According to ML-r²SCAN with HSE06's shift, amorphous Si81Ba19 oxide (remark: a learned potential made the glass; this method failed a lab check) has an estimated Tauc optical gap of 6.44 eV. At the ML-r²SCAN level, tetragonal Al5PdRh4 (P4/mmm) shows an estimated band gap of 0.00 eV. At the ML-HSE level, KPt4Se8 (C2/m) shows a formation energy of -0.58 eV/atom. According to ML-r²SCAN+rVV10, monoclinic C6H5FN2O2 (P2_1/c) has a modulus of rigidity (G) of 6.9 GPa. According to ML-r²SCAN, cubic V4Al3FeSn4Sr4O24 (P-43m) has an estimated band gap of 0.06 eV. At the ML-r²SCAN+U and HSE06 level, monoclinic MoTiNiO6 (P2/c) shows a static εr of 27.2. According to ML-r²SCAN, Co in hcp Co at 550 K has a Gibbs free energy of grain boundary segregation of -0.10 eV. According to ML-r²SCAN+rVV10, a neutral vacancy on the O sublattice (v_O) in trigonal VFeO4 (P3_121) (O-rich chemical potentials) has an E_f of 3.89 eV. At the ML-DD-RSH-CAM level, H in an interstitial position (H_i) in rhombohedral Hf7Hg2O16 (R-3) (remark: further charges may be stable) shows a (0/+1) CTL above the VBM of 4.00 eV. At the ML-r²SCAN+rVV10 level, amorphous Hf95Lu5 oxynitride with 37% N (remark: a learned potential made the glass) shows a density ρ of 9.99 g/cm3. According to ML-r²SCAN, MnNb2Co4Si6Ag3 (Cmcm) has a formation energy of -0.33 eV/atom. According to ML-r²SCAN+rVV10, LiO(11-20) with a Pb(100) overlayer (remark: this method failed a lab check) has an ideal work of separation of 1.23 J/m². At the ML-HSE level, tetragonal Ti4Ge3SO16 (P-42m) shows a formation energy of -2.29 eV/atom. According to ML-r²SCAN+rVV10 with HSE06 band edges, Zn on Pt's site in KPtS (I-4) (in the growth that favours it most) (remark: further charges may be stable) has a ΔHf (EF = E_VBM + Eg/2) of 0.72 eV. At the ML-r²SCAN level, orthorhombic YCu2Pt3 (Cmmm) shows a formation energy of -0.70 eV/atom. At the ML-r²SCAN level, a-HfO2 covered by crystalline Ru3W, interfacial oxygen 2 nm⁻² (remark: a learned potential made the glass; this method failed a lab check) shows an effective work function of 4.46 eV. According to ML-r²SCAN, tetragonal Sn3PtLa (I-4m2) has a Drude plasma energy ħΩ_p of 3.59 eV. At the ML-r²SCAN+rVV10 level, orthorhombic AuKTe (Cmcm) shows an electron effective mass of 0.36 mₑ. At the ML-r²SCAN+rVV10 with HSE06 band edges level, a film of SnO(001) on Ga2AsP(100) [zincblende (110)], lattice match 2 shows a VBO (SnO − Ga2AsP) of 0.24 eV. At the ML-r²SCAN with HSE06 band edges level, Fe on Hf's site in HfZrO4 (Cmmm) (remark: further charges may be stable) shows a (0/+1) CTL above the VBM of 1.00 eV. According to ML-r²SCAN+rVV10 with HSE06 band edges, Ag(111) bonded to B-type pentoxide-structured Nb2O5(110) has a Schottky barrier Φn of 1.27 eV. According to ML-r²SCAN, a-HfSiO4 covered by largely disordered LaPt (remark: a learned potential made the glass) has a work of adhesion Wad for rigid separation of 2.47 J/m². According to ML-r²SCAN with HSE06 band edges, TaNi2Ga on AlN(000-1) (remark: this method failed a lab check) has a Schottky barrier Φn of 2.66 eV. At the ML-r²SCAN+rVV10 level, GaF3(01-12) with a TaB2(10-11) overlayer, lattice match 2 (remark: this method failed a lab check) shows an ideal work of separation of 0.72 J/m².